| Crystal | Space group | Functional | Plasma energy ħω_p [eV] |
|---|---|---|---|
| ordered RhSn<sub>0.5</sub>Ge<sub>0.5</sub> | Pmc2<sub>1</sub> | ML-r2SCAN meta-GGA | 4.1 |
| ordered Ta<sub>0.5</sub>Nb<sub>0.5</sub>C | I4<sub>1</sub>/amd | ML-r2SCAN meta-GGA | 7.3 |
| MgRh<sub>2</sub>Bi | P2 | ML-r2SCAN meta-GGA | 3.5 |
| CaCdGa | Pnma | ML-r2SCAN meta-GGA | 3.9 |
| La<sub>4</sub>Y<sub>8</sub>Sn<sub>3</sub>P<sub>3</sub>Se<sub>6</sub> | R-3 | ML-r2SCAN+rVV10 | 2.5 |
| HfTi<sub>2</sub>PtPd | Pmn2<sub>1</sub> | ML-r2SCAN meta-GGA | 2.6 |
| Sc<sub>8</sub>Co<sub>12</sub>P<sub>16</sub>IrPd<sub>3</sub> | P-4m2 | ML-r2SCAN meta-GGA | 2.7 |
| Bi<sub>5</sub>V<sub>2</sub>Mo<sub>4</sub> | C2/m | ML-r2SCAN meta-GGA | 2.2 |
| ordered Hf<sub>0.5</sub>Ti<sub>0.5</sub>Cr<sub>2</sub> | F-43m | ML-r2SCAN meta-GGA | 3.9 |
| BiSb<sub>3</sub> | Pmm2 | ML-r2SCAN+rVV10 | 1.8 |
| CaNi3Ga2 | P6/mmm | ML-r2SCAN meta-GGA | 4.7 |
| MgIr<sub>3</sub>Sn<sub>2</sub> | P6/mmm | ML-r2SCAN meta-GGA | 5.2 |
| CoRu<sub>5</sub>Ga<sub>6</sub> | Immm | ML-r2SCAN meta-GGA | 4.8 |
| FeNi<sub>5</sub>Pt<sub>6</sub> | Immm | ML-r2SCAN meta-GGA | 5.7 |
| YNi<sub>3</sub>As<sub>2</sub> | C2/m | ML-r2SCAN meta-GGA | 2.5 |
| La<sub>2</sub>Rh<sub>2</sub>Si | Fdd2 | ML-r2SCAN meta-GGA | 1.9 |